Mg2ZrCo9 (R-3m) was studied in ML-r2SCAN meta-GGA, where its negative of the ratio of the real to the imaginary part of the permittivity at 633 nm equals 0.33.
Within ML-r2SCAN meta-GGA, monoclinic La4NOS2 (P2/m) is found to have a negative of the ratio of the real to the imaginary part of the permittivity at 633 nm of 0.95.
tetragonal Cr3AuSn (P4_222) was studied in ML-r2SCAN meta-GGA, where its negative of the ratio of the real to the imaginary part of the permittivity at 633 nm equals 0.03.
cubic HfCu2Ag (Fm-3m) was studied in ML-r2SCAN meta-GGA, where its negative of the ratio of the real to the imaginary part of the permittivity at 633 nm equals 0.50.
rhombohedral La5Cu4Si6Ni10 (R-3m) was studied in ML-r2SCAN meta-GGA, where its negative of the ratio of the real to the imaginary part of the permittivity at 633 nm equals 0.11.
Within ML-r2SCAN meta-GGA, orthorhombic Y5CaAg2 (Immm) is found to have a negative of the ratio of the real to the imaginary part of the permittivity at 633 nm of 0.34.
rhombohedral ordered Al1.5Ga1.5CuNiRh (R-3m) was studied in ML-r2SCAN meta-GGA, where its negative of the ratio of the real to the imaginary part of the permittivity at 633 nm equals 0.23.
Within ML-r2SCAN meta-GGA, Hf4Co2In5 (P2/m) is found to have a negative of the ratio of the real to the imaginary part of the permittivity at 633 nm of 0.00.
monoclinic La7MgP8Pd24 (P2/m) was studied in ML-r2SCAN meta-GGA, where its negative of the ratio of the real to the imaginary part of the permittivity at 633 nm equals 0.04.
Within ML-r2SCAN meta-GGA, tetragonal Ti5CoPd4 (P4/mmm) is found to have a negative of the ratio of the real to the imaginary part of the permittivity at 633 nm of 0.21.
tetragonal Ir4Ni3Si (I4/mmm) was studied in ML-r2SCAN meta-GGA, where its negative of the ratio of the real to the imaginary part of the permittivity at 633 nm equals 0.35.
Within ML-r2SCAN meta-GGA, tetragonal YCrGa5 (P4/mmm) is found to have a negative of the ratio of the real to the imaginary part of the permittivity at 633 nm of 0.11.
Within ML-r2SCAN meta-GGA, Ba3Ru2Ga (P4/mmm) is found to have a negative of the ratio of the real to the imaginary part of the permittivity at 633 nm of 0.10.
rhombohedral Dy2Ag2Zn15 (R3c) was studied in ML-r2SCAN meta-GGA, where its negative of the ratio of the real to the imaginary part of the permittivity at 633 nm equals 0.14.
tetragonal Nb4N3 (I4/mmm) was studied in ML-r2SCAN meta-GGA, where its negative of the ratio of the real to the imaginary part of the permittivity at 633 nm equals 0.24.
Within ML-r2SCAN+rVV10, ZrPd5 (Cmmm) is found to have a negative of the ratio of the real to the imaginary part of the permittivity at 633 nm of 0.00.